# A fitted model's guesses for materials that may not exist (not simulated directly)

PbHfO3/PbHf0.75Ti0.25O3 on LaAl0.5Y0.5O3(001) / an ML model of a dielectric-dependent hybrid+SOC (remark: this method failed a lab check) / electron barrier from the first layer into the second -0.05 eV
NaTaO₃/CaHfₓTi₁₋ₓO₃ (x = 0.5) heterojunction on a (001) SrTiO₃ substrate / an ML model of a dielectric-dependent hybrid+SOC (remark: this method failed a lab check) / electron barrier from the first layer into the second 0.60 eV